{"formula": "La1 P7 Pa1 Sc1 Sr5", "sg": "C2", "xc": "ML-r2SCAN + spin-orbit coupling", "valence-band spin-splitting coefficient α [eV Å]": 0.0810}
{"formula": "Sr3Au2P4", "sg": "C2/m", "xc": "ML-r2SCAN", "DOS at EF with SOC [per eV per atom]": 0.267}
{"formula": "Ca1 Nb1 S6 Ta1", "sg": "P3", "xc": "ML-r2SCAN+rVV10 shifted to the HSE06 gap", "real part of the refractive index at 589 nm with the electric field perpendicular to c": 4.22}
{"formula": "Al0.375Ga0.625P0.5Sb0.5/gallium arsenide heterojunction, pseudomorphic on GaAs(110)", "xc": "ML-HSE06 + spin-orbit coupling", "estimated band gap of Al0.375Ga0.625P0.5Sb0.5 [eV]": 1.04}